Predictions of a model fitted to DFT for materials that may not exist (not calculations)

ML-r²SCAN gives Sr4Ta7NbO24 (P63/mcm) an estimated energy gap of 4.0 eV.
ML-r2SCAN+rVV10 with HSE06 band edges gives Si on Ga's site in Al7In3Ga3Sb10P3 (Imm2) (remark: further charges may be stable) a (+/0) CTL above the VBM of 1.2 eV.
ML-r²SCAN predicts that CaGa on amorphous HfO2 (remark: a learned potential made the glass; this method failed a lab check) has an effective gate work function φ_m,eff of 3.3 eV.
an ML model of the study of adsorption in HSE06+D4 (starting from r2SCAN's structures) predicts that a (10-13)-oriented B1 C2 Fe1 Y4 surface (No. 194) has a N adsorption energy (HSE06+D4) of -2.5 eV.
ML-r²SCAN gives a (010)-oriented Ga5 Ge2 Mn8 Ni9 surface (No. 31) a meta-GGA (r2SCAN) adsorption energy for *F of -1.0 eV.
ML-r2SCAN+rVV10 with HSE06 band edges predicts that Sc on Cd's site in MgCd7Te8 (F-43m) (remark: further charges may be stable) has a (+/0) CTL above the VBM of 1.7 eV.
ML-r²SCAN gives Pd11 Pt1 Rh4 Si4 (No. 164) a Drude plasma energy ħΩ_p of 3.6 eV.
ML-r²SCAN gives Pt2Ga3 (P63/mmc) (remark: without LO-TO splitting) a maximum zone-center phonon frequency (no LO-TO splitting) of 218 cm-1.